Crystal	Functional	Remark	Young's modulus [GPa]
amorphous Ta67N33 at 2.426 g/cm³	ML-r²SCAN+rVV10	a learned potential made the glass	261